These calculated values have been blurred a little, so none is exact.

Property: conduction band offset of the top layer with respect to the bottom layer; system: a MoTe2/ZnPS3 van der Waals heterostructure; approximate r2SCAN+rVV10 with HSE06 band edges value: -0.40 eV.
With exchange and correlation described by approximate r2SCAN+rVV10 with HSE06 band edges, the conduction band offset of the top layer with respect to the bottom layer for a Sb2Te2Se/PtSTe van der Waals heterostructure is about -0.64 eV.
For the E_bind ((Ga_In-V_In)⁰ from Ga_In⁰ + V_In⁰, isolated defects minus complex) of a Ga–vacancy defect pair (Ga_In–V_In) in c-In2O3, approximate r²SCAN yields about 0.1 eV.
In the approximate HSE description of a Sc–vacancy defect pair (Sc_Hf–V_O) in HfO2 (Pca21), the metastable (-/2-) level's depth below the conduction band minimum is about 0.9 eV.
We consider Ru in Ni at 750 K, for which the approximate r²SCAN segregation energy at the most favorable site is -0.2 eV.
Approximate r²SCAN | Te substituting for P at the In0.5Al0.5P/In0.5Ga0.5P(001) heterointerface (1.55×10¹⁴ atoms/cm²) | bulk-to-interface segregation energy ΔE_seg (In0.5Al0.5P bulk reference) | about -0.10 eV
Using approximate r2SCAN+rVV10 with HSE06 band edges, we find that the conduction band offset of the top layer with respect to the bottom layer for a phosphorene/PdSe2 van der Waals heterostructure is 0.29 eV.
For reference, the approximate HSE E_bind (neutral pair from neutral constituents, isolated defects minus complex) for a N–F defect pair (N_O–F_i) in bixbyite In2O3 (remark: N_O–F_i(0) can rearrange into a lower defect; the host may rearrange around N_O–F_i(0); N_O–F_i can rearrange into a lower defect; F_i can rearrange into a lower defect) is about 1.87 eV.
Checked the approximate HSE (2-/3-) level relative to the valence band maximum for an Al–Ta defect pair (Al_Zr–Ta_Hf) in ordered Hf0.5Zr0.5O2 (Pc, ordered alloy) (remark: some electrons of Al_Zr–Ta_Hf(-3) may be the host's own) and got 5.27 eV.
Within the approximate r2SCAN+rVV10 with HSE06 band edges approximation, the conduction band offset of the top layer with respect to the bottom layer for a W0.5Mo0.5S2/ZrSe2 van der Waals heterostructure takes the value about 1.2 eV.
Approximate HSE | a Cl–H defect pair (Cl_Se–H_i) in 2H-WSe2 | E_bind (Fermi energy at the conduction band edge, isolated defects minus complex) | about 0.7 eV
The approximate r2SCAN+rVV10 with HSE06 band edges valence band offset of the bottom layer with respect to the top layer for a LaOBr/LaOI van der Waals heterostructure (remark: this method failed a lab check: barrier for holes) is 1.89 eV.
With the approximate r²SCAN functional, the upper bound on the 3D migration barrier for Ta_i migration in YF3 (Pnma, orthorhombic, q=+5) (remark: The lowest form's or the saddle's largest moves, in the smaller cell and then in HSE06, add up to over 0.8 Å, so HSE06's value is less sure) works out to 1.45 eV.
Evaluating the bulk-to-interface segregation energy ΔE_seg (Si0.75Ge0.25 bulk reference) for In substituting for Ge or Si at the Si0.75Ge0.25/Si(110) heterointerface (0.6×10¹⁴ atoms/cm²) (remark: the alloy is an ordered stand-in) with approximate r²SCAN gives 0.0 eV.
The approximate r2SCAN+rVV10 with HSE06 band edges value of the Schottky barrier height for electrons for cubic TiC(100)/tetragonal Si3Ge(112) [diamond structure (110)] (remark: this method failed a lab check: a barrier's change between two metals on one substrate) is -0.1 eV.
For the E(Ge site, 1st atomic layer of Ge) − E(main interface site) for the Ge/Si(110) heterojunction with Cl incorporated interstitially at the interface (1.59×10¹⁴ atoms/cm²) (remark: another sort of site lies lower), the approximate HSE value is 0.00 eV.
Method: approximate HSE; property: bulk-to-interface segregation energy ΔE_seg (InP bulk reference); structure: manganese sitting on aluminum or indium sites where the In0.5Al0.5As layer meets the underlying InP(001) (1.43×10¹⁴ atoms/cm²); value: about -0.05 eV.
